Properties predicted by machine learning for possibly hypothetical materials (not simulated directly)

ML-r2SCAN predicts that AlNiAg6Au4 (P4/mmm) has an elastic stiffness C44 of 47.3 GPa.